Estimated by a model fitted to DFT

surrogate HSE06 predicts that interstitial manganese beside calcium on the hafnium site in monoclinic HfO2 in P21/c has a binding energy (positive if they attract) (Ca_Hf(-2) + Mn_i(+1) → Ca_Hf–Mn_i(-1)) of 0.95 eV.